Learned estimates of DFT results for real and hypothetical materials (not simulated directly)

ML-HSE06 + SOC run on Zn0.5625Mg0.4375S0.6875Se0.3125/Hg0.5Zn0.5S0.625Se0.375 interface (substrate: GaAs(001)) (remark: this method failed a lab check) finished: band offset CBM(second layer) − CBM(first layer) = -1.38 eV
ML-HSE06 + SOC run on Al0.75Ga0.25As0.3125P0.5625Sb0.125/Zn0.4375Mg0.5625S interface (substrate: Ge(110)) (remark: this method failed a lab check) finished: band offset CBM(second layer) − CBM(first layer) = 0.08 eV
ML-HSE06 + SOC run on In0.25Al0.1875Ga0.5625As/Cd0.125Mg0.875S on GaAs(001) (remark: this method failed a lab check) finished: band offset CBM(second layer) − CBM(first layer) = 0.35 eV
ML-HSE06 + SOC run on Si0.09375Ge0.90625/Zn0.9375Mg0.0625S0.1875Se0.8125 on InP(001) (remark: this method failed a lab check) finished: band offset CBM(second layer) − CBM(first layer) = 0.34 eV